# Approximate values from a learned model (not calculations)

[ML-r²SCAN] BaTm2Se3S7 in P63cm, (11-20) surface (remark: 4f levels left out): ionisation energy = 5.28 eV